According to ML-r²SCAN, rhombohedral Ag6RuF12 [R-3] has a conduction-band effective mass of 7.8 mₑ. According to ML-r²SCAN, Sn2(SO4)3 [P-1] has a conduction-band effective mass of 2.47 mₑ.